Surrogate-model predictions

surrogate HSE06 run on monoclinic HfO2 (space group P21/c), N atom at an interstitial site beside Y at a Hf site finished: binding energy of the pair in charge state +2 = 1.08 eV